compound  functional  remark  ΦBn [eV]
YPd3 deposited on 3C-SiC (100)  ML-r2SCAN with HSE06 band edges  this method failed a lab check  0.67
BePd deposited on AlGaN2 (10-10)  ML-r2SCAN with HSE06 band edges  this method failed a lab check  1.88
PtBi2 deposited on AlGaN2 (000-1)  ML-r2SCAN with HSE06 band edges  this method failed a lab check  2.81
VP deposited on Si (100), with interfacial Te  ML-r2SCAN with HSE06 band edges  this method failed a lab check  0.44
Ni2B deposited on InAlP2 (001)  ML-r2SCAN with HSE06 band edges  this method failed a lab check  1.16
ZrGa deposited on AlAs (001)  ML-r2SCAN with HSE06 band edges  this method failed a lab check  0.72
PtSn deposited on Si (100)  ML-r2SCAN with HSE06 band edges  this method failed a lab check  0.70
NbZn3 deposited on β-Ga2O3 (010)  ML-r2SCAN with HSE06 band edges  this method failed a lab check  0.69